ML-r²SCAN gives the (0001) surface of SrTiSeO6 in P312 a surface energy γ of 0.88 J m⁻².
ML-r²SCAN gives the (130) facet of HfSb₂O₇ in Imma a surface energy γ of 1.26 J m⁻².
ML-r2SCAN+U predicts that the (110) facet of ZnMn₄Na₃As₃O₁₅ in P2 has a surface energy γ of 0.71 J m⁻².
ML-r²SCAN predicts that the (001) surface of TiY2PtO6 in Cmcm has a surface energy γ of 1.29 J m⁻².